formula; space group; method; refractive index
Na4DyBiSb2S8; P21/m; ML-r2SCAN, of the electrons alone, at long wavelengths; 2.71
AgSbO(SeO3)2; Cmcm; ML-DFT-HSE06; 1.92
Cs4SrSn3Se9; R3; ML-DFT-HSE06; 2.15
As2O3; P2_1, no. 4; ML-r2SCAN and r2SCAN+rVV10; 1.93
Pb15TcO17; Pmm2; ML-r2SCAN and r2SCAN+rVV10; 2.50
ordered Sr0.5Ba1.5Ge; Pmc2_1, no. 26; ML-DFT-r2SCAN; 3.98
Ca2LaPaO6; P21/c; ML-DFT-r2SCAN; 2.01
HfSnTe3; Pnma, no. 62; ML-r2SCAN and r2SCAN+rVV10; 3.54
Mg3Bi4O6F6; I-43m; ML-DFT-HSE06; 1.85
CrGeTe3; R-3; ML-r2SCAN+rVV10 and PBEsol+U; 3.93
CoScF6; R-3, no. 148; ML-r2SCAN+U and HSE06; 1.556
C11H15BINO4; P2_1, no. 4; ML-DFT-HSE06; 1.663